Surrogate-model predictions

ML-predicted r²SCAN predicts that diffusion of the O_Ti-Va_Ti complex in TiN (Fm-3m) (rock-salt) has a migration barrier of 4.01 eV. estimated HSE predicts that Si migration by the interstitial mechanism in GaP (F-43m) (zinc-blende, charge +2) has a migration barrier of 1.25 eV. ML-estimated HSE gives interstitial hafnium (Hf_i) diffusion in AlN (P6_3mc) (wurtzite, q=+4) a migration barrier of 1.94 eV. ML-predicted r²SCAN gives Ti migration by the interstitial mechanism in ZnO (P63mc) (wurtzite, charge +4) a migration barrier of 1.42 eV.